## Rb4Na4OsF12 (P-1)
ML-r2SCAN meta-GGA results
hole eff. mass: 31.5 mₑ

## Mn3FeP2W2O14 (P21/m)
ML-r2SCAN+U results
hole eff. mass: 13.1 mₑ